# Estimates from a network trained on simulations for known or invented materials

Compound, Space group, System, Method, Result
AgMgInS3, "Cc, no. 9", carriers: holes, "ML-HSE06 with spin-orbit coupling where it matters, averaged at 300 K, over all directions", direction-averaged hole mass from HSE06 1.29 m_e
Ca2CrNb2O8, P4122, -, ML-r2SCAN+U, hole effective mass mh* 21.0 m_e